Approximate values from a learned model for known or invented materials (not simulated directly)

ML-HSE06 run on K2LiBe2F7 (space group P-421m) finished: optical polarizability = 8 Å³ per formula unit
ML-r²SCAN+rVV10 shifted to the HSE06 gap run on H8N2OSe15Te (space group P2_1) finished: optical anisotropy Δn in the long-wavelength limit = 0.23